* Pd3HfTe4 [P-43m]: ML-r²SCAN+rVV10 cohesive energy 4.24 eV/atom
* Ba4CaNb6Al2Sn3 [P4mm]: ML-r2SCAN cohesive energy 4.41 eV/atom
* Gd2PdO4 [Pbca]: ML-r2SCAN cohesive energy 6.14 eV/atom
* IrV2Rh2 [I4/mmm]: ML-r2SCAN cohesive energy 5.94 eV/atom
* Sc4GeAs2 [Cmcm]: ML-r2SCAN cohesive energy 4.90 eV/atom
* SmLu6Al9O24 [Pbam]: ML-r2SCAN cohesive energy 6.86 eV/atom
* LaHfAl8RhN2 [Pmmn]: ML-r2SCAN cohesive energy 5.05 eV/atom
* Cs3Y9Nb3Al12InS12 [P-6m2]: ML-r2SCAN cohesive energy 4.83 eV/atom
* La3Y3Cu2Bi10 [I-4m2]: ML-r2SCAN cohesive energy 3.85 eV/atom
* Fe5Pd3 [Pmm2]: ML-r2SCAN cohesive energy 4.49 eV/atom
* Fe2NiTe9Mo12 [I4/mcm]: ML-r2SCAN cohesive energy 4.51 eV/atom
* Y4Zn2N [I4/mmm]: ML-r²SCAN+rVV10 cohesive energy 4.42 eV/atom
* Ca3PbF8 [I4/mmm]: ML-r2SCAN cohesive energy 5.16 eV/atom
* LiZr4AgO8 [Cmmm]: ML-r2SCAN cohesive energy 6.64 eV/atom
* Hf4AuGaC2 [P-6m2]: ML-r2SCAN cohesive energy 6.72 eV/atom
* Tb2Zn2FeHg2Te8 [P2_1/c]: ML-r²SCAN+rVV10 cohesive energy 3.25 eV/atom
* TeHf4Sb3 [P-31m]: ML-r2SCAN cohesive energy 5.04 eV/atom
* MgAl5Pt4Rh2 [Cmmm]: ML-r2SCAN cohesive energy 5.49 eV/atom
* Cs2FeCdH6 [P-3m1]: ML-r2SCAN cohesive energy 2.29 eV/atom
* Ba4Ra2Sb2Te3 [Pmmm]: ML-r²SCAN+rVV10 cohesive energy 4.00 eV/atom
* Y6Si19MoRu9W19 [P-3]: ML-r2SCAN cohesive energy 6.59 eV/atom
* La5Al2Zn2Ag9 [P6_3mc]: ML-r2SCAN cohesive energy 3.43 eV/atom
* In2W6N9 [P-62m]: ML-r2SCAN cohesive energy 6.11 eV/atom
* tribasic sodium phosphate [Pmn2_1]: ML-r2SCAN cohesive energy 4.59 eV/atom
* Y2Mg3Ga8Ni4 [P2]: ML-r2SCAN cohesive energy 3.66 eV/atom
* Y2Ir2Zn [C2/c]: ML-r2SCAN cohesive energy 5.62 eV/atom
* KLiAl3SbTe4 [Imm2]: ML-r²SCAN+rVV10 cohesive energy 3.38 eV/atom
* TaTi6AlN6 [Cm]: ML-r2SCAN cohesive energy 6.54 eV/atom
* RhZrS4 [Pmn2_1]: ML-r²SCAN+rVV10 cohesive energy 5.11 eV/atom
* Zr16Co4Zn5N15 [P3m1]: ML-r2SCAN cohesive energy 6.12 eV/atom
* Ta5Ti5Ga3Rh2O30 [P-1]: ML-r2SCAN cohesive energy 6.49 eV/atom
* K3Bi3PuS8 [R-3m]: ML-r²SCAN+rVV10 cohesive energy 3.72 eV/atom